Q: What does ML-r²SCAN+D3 give for a-Te0.57Y0.23Sb0.1As0.1 (remark: a learned potential made the glass)?
A: The energy of formation is -0.5 eV atom⁻¹.